* MgGa₂Te₄ in I-4, No. 82, 300 K: ML-r²SCAN+rVV10 ρc_v 1.24 MJ/(m³ K)
* TlPdF₄ in C2/m, No. 12, 300 K: ML-r²SCAN ρc_v 2.22 MJ/(m³ K)
* SrSbF7 in P-1, at 300 K: ML-r²SCAN ρc_v 2.35 MJ/(m³ K)
* Pu2TlTe2PdO12 in C2/c, at 300 K: ML-r²SCAN ρc_v 2.19 MJ/(m³ K)
* Sr3GeO in Imma, at 300 K: ML-r²SCAN+rVV10 ρc_v 1.54 MJ/(m³ K)
* Tl₃BiTe₃ in P2₁3, No. 198, 300 K: ML-r²SCAN+rVV10 ρc_v 1.19 MJ/(m³ K)
* Sr₂CaGa₂P₄ in C2/m, No. 12, 300 K: ML-r²SCAN+rVV10 ρc_v 1.65 MJ/(m³ K)
* RbYbSe₂ in P6₃/mmc, No. 194, 300 K: ML-r²SCAN+rVV10 ρc_v 1.34 MJ/(m³ K)
* CsZnAs in P4/nmm, No. 129, 300 K: ML-r²SCAN ρc_v 1.41 MJ/(m³ K)
* MnPbO3 in P2/c, at 300 K: ML-r²SCAN+U ρc_v 2.45 MJ/(m³ K)
* MnWGe₂O₈ in Cmmm, No. 65, 300 K: ML-r²SCAN+U ρc_v 2.93 MJ/(m³ K)
* Sb₃NbS₄ in Pmn2₁, No. 31, 300 K: ML-r²SCAN ρc_v 1.47 MJ/(m³ K)
* cubic BSb, 300 K: ML-r²SCAN ρc_v 1.73 MJ/(m³ K)
* PdGa₇Rh₈F₄₈ in P-1, No. 2, 300 K: ML-r²SCAN ρc_v 2.77 MJ/(m³ K)
* BaNiOS in Pmmm, No. 47, 300 K: ML-r²SCAN ρc_v 1.90 MJ/(m³ K)
* Ca₂(ZrO₃)F₂ in Pnma, No. 62, 300 K: ML-r²SCAN ρc_v 2.59 MJ/(m³ K)
* Cs₃Ru₂I₉ in P6₃/mmc, No. 194, 300 K: ML-r²SCAN+rVV10 ρc_v 1.04 MJ/(m³ K)
* Sc₂MoTeO₈ in Cmmm, No. 65, 300 K: ML-r²SCAN ρc_v 2.60 MJ/(m³ K)
* SrFe2(As2O7)2 in P-1, at 300 K: ML-r²SCAN+U ρc_v 2.22 MJ/(m³ K)
* Hf₃Mg₃Te₂WO₁₈ in I-4, No. 82, 300 K: ML-r²SCAN+U ρc_v 2.72 MJ/(m³ K)
* Ca₃Mn₂Te₆O₁₇ in C2/m, No. 12, 300 K: ML-r²SCAN+U ρc_v 2.07 MJ/(m³ K)
* GdNiBi in F-43m, at 300 K: ML-r²SCAN ρc_v 1.77 MJ/(m³ K)
* CdCsF2 in R-3m, at 300 K: ML-r²SCAN ρc_v 1.70 MJ/(m³ K)
* Sr₂Rh₂O₂S₃ in C2/m, No. 12, 300 K: ML-r²SCAN ρc_v 2.03 MJ/(m³ K)